Estimated by a model fitted to DFT

According to ML-estimated r2SCAN+rVV10, B2 LiTl(110) on top of L12 ScRh₃(111) has a W_sep of 2.5 J m⁻². According to ML-estimated r2SCAN+rVV10, orthorhombic Zn₂SnO₄(010) [spinel (110)] on top of cubic LiI(110) has a W_sep of 1.13 J m⁻². According to ML-estimated r2SCAN+rVV10, λ-NdBO₃(100) on top of rhombohedral ZnPdF₆(0001) has a W_sep of 1.49 J m⁻². At the ML-estimated r2SCAN+rVV10 level, Sr(001) deposited on polar orthorhombic hafnia-type ZrO₂(100) (remark: this method failed a lab check: a work of adhesion's change between two substrates) shows a W_sep of 1.39 J m⁻².